amorphous In93Hf7 oxynitride with 83% N was studied in ML-r²SCAN with HSE06's shift (remark: a learned potential made the glass; this method failed a lab check), where its predicted Tauc gap equals 1.45 eV. Within ML-r²SCAN with HSE06's shift, amorphous B58Ta33La9 oxide (remark: a learned potential made the glass; this method failed a lab check) is found to have a predicted Tauc gap of 5.11 eV. a-Si₀.₆₄Mg₀.₃₆O₀.₈₃₇N₀.₅₃₅ was studied in ML-r²SCAN with HSE06's shift (remark: a learned potential made the glass; this method failed a lab check), where its predicted Tauc gap equals 5.14 eV. Within ML-r²SCAN with HSE06's shift, amorphous 20.5Ta₂O₅·39.8ZrO₂·20.5HfO₂·19.3TiO₂ (remark: a learned potential made the glass; this method failed a lab check) is found to have a predicted Tauc gap of 4.48 eV. amorphous 71.2Ta₂O₅·19.8TiO₂·9Al₂O₃ was studied in ML-r²SCAN with HSE06's shift (remark: a learned potential made the glass; this method failed a lab check), where its predicted Tauc gap equals 4.54 eV. amorphous 96La₂O₃·4Al₂O₃ was studied in ML-r²SCAN with HSE06's shift (remark: a learned potential made the glass; this method failed a lab check), where its predicted Tauc gap equals 4.90 eV. Within ML-r²SCAN with HSE06's shift, amorphous 61Bi₂O₃·22Ta₂O₅·17Nb₂O₅ (remark: a learned potential made the glass; this method failed a lab check) is found to have a predicted Tauc gap of 3.69 eV. Within ML-r²SCAN with HSE06's shift, amorphous 60.3SnO₂·33.9ZnO·5.8In₂O₃ (remark: a learned potential made the glass; this method failed a lab check) is found to have a predicted Tauc gap of 2.14 eV. Within ML-r²SCAN with HSE06's shift, amorphous Sb15Se76S9 (remark: a learned potential made the glass; this method failed a lab check) is found to have a predicted Tauc gap of 1.30 eV. amorphous 63.4HfO₂·17.4Ta₂O₅·6.8La₂O₃·12.4MgO was studied in ML-r²SCAN with HSE06's shift (remark: a learned potential made the glass; this method failed a lab check), where its predicted Tauc gap equals 5.05 eV. Within ML-r²SCAN with HSE06's shift, amorphous 65Y₂O₃·28B₂O₃·7P₂O₅ (remark: a learned potential made the glass; this method failed a lab check) is found to have a predicted Tauc gap of 5.94 eV. Within ML-r²SCAN with HSE06's shift, amorphous Al61Zr20Hf19 oxide (remark: a learned potential made the glass; this method failed a lab check) is found to have a predicted Tauc gap of 5.56 eV. Within ML-r²SCAN with HSE06's shift, amorphous 67.4ZrO₂·12.2Nb₂O₅·16.3HfO₂·4.1Sc₂O₃ (remark: a learned potential made the glass; this method failed a lab check) is found to have a predicted Tauc gap of 4.47 eV. amorphous Mo91Mg9 oxide was studied in ML-r²SCAN with HSE06's shift (remark: a learned potential made the glass; this method failed a lab check), where its predicted Tauc gap equals 3.95 eV. Within ML-r²SCAN with HSE06's shift, a-Al₀.₅₉Ba₀.₃Mg₀.₁₁O₀.₃₂N₀.₆₅ (remark: a learned potential made the glass; this method failed a lab check) is found to have a predicted Tauc gap of 3.05 eV. Within ML-r²SCAN with HSE06's shift, amorphous 59.4SiO₂·14.3Al₂O₃·26.3ZnO (remark: a learned potential made the glass; this method failed a lab check) is found to have a predicted Tauc gap of 4.91 eV. Within ML-r²SCAN with HSE06's shift, amorphous Ti47Te53 (remark: a learned potential made the glass; this method failed a lab check) is found to have a predicted Tauc gap of 1.69 eV. Within ML-r²SCAN with HSE06's shift, a-Sr₁₄As₂₅Sb₂₄Se₃₇ (remark: a learned potential made the glass; this method failed a lab check) is found to have a predicted Tauc gap of 1.25 eV. Within ML-r²SCAN with HSE06's shift, amorphous Ge51Lu34Hf15 oxynitride with 32% N (remark: a learned potential made the glass; this method failed a lab check) is found to have a predicted Tauc gap of 3.68 eV. a-Ba₈Te₄₅Se₁₀S₃₇ was studied in ML-r²SCAN with HSE06's shift (remark: a learned potential made the glass; this method failed a lab check), where its predicted Tauc gap equals 0.88 eV. amorphous Bi73P21Si6 oxide was studied in ML-r²SCAN with HSE06's shift (remark: a learned potential made the glass; this method failed a lab check), where its predicted Tauc gap equals 3.68 eV. Within ML-r²SCAN with HSE06's shift, amorphous Hf65Zr21La14 oxynitride with 15% N (remark: a learned potential made the glass; this method failed a lab check) is found to have a predicted Tauc gap of 3.98 eV. Within ML-r²SCAN with HSE06's shift, amorphous 54In₂O₃·34Al₂O₃·12P₂O₅ (remark: a learned potential made the glass; this method failed a lab check) is found to have a predicted Tauc gap of 3.22 eV. Within ML-r²SCAN with HSE06's shift, a-Si₀.₆₇Y₀.₂₆Al₀.₀₇O₁.₁₁₇N₀.₄₇₉ (remark: a learned potential made the glass; this method failed a lab check) is found to have a predicted Tauc gap of 5.02 eV. amorphous Si44Ca29B27 oxide was studied in ML-r²SCAN with HSE06's shift (remark: a learned potential made the glass; this method failed a lab check), where its predicted Tauc gap equals 6.80 eV. amorphous 61.3TiO₂·31.2GeO₂·7.5Ta₂O₅ was studied in ML-r²SCAN with HSE06's shift (remark: a learned potential made the glass; this method failed a lab check), where its predicted Tauc gap equals 4.28 eV. amorphous 55.1SiO₂·23.9B₂O₃·21Al₂O₃ was studied in ML-r²SCAN with HSE06's shift (remark: a learned potential made the glass; this method failed a lab check), where its predicted Tauc gap equals 7.03 eV. Within ML-r²SCAN with HSE06's shift, amorphous 25.8Al₂O₃·47.8WO₃·13.8TiO₂·12.6GeO₂ (remark: a learned potential made the glass; this method failed a lab check) is found to have a predicted Tauc gap of 4.27 eV. amorphous 27.4Al₂O₃·42HfO₂·30.6MgO was studied in ML-r²SCAN with HSE06's shift (remark: a learned potential made the glass; this method failed a lab check), where its predicted Tauc gap equals 5.75 eV. Within ML-r²SCAN with HSE06's shift, a-Zr₀.₅₉B₀.₂₅Ti₀.₁₆O₀.₇₅N₀.₇₅ (remark: a learned potential made the glass; this method failed a lab check) is found to have a predicted Tauc gap of 3.08 eV. Within ML-r²SCAN with HSE06's shift, amorphous Te48Zn21Se31 (remark: a learned potential made the glass; this method failed a lab check) is found to have a predicted Tauc gap of 0.81 eV. Within ML-r²SCAN with HSE06's shift, a-Al₀.₄W₀.₃₁Hf₀.₂₉O₁.₁₄₄N₀.₆₄₄ (remark: a learned potential made the glass; this method failed a lab check) is found to have a predicted Tauc gap of 3.39 eV.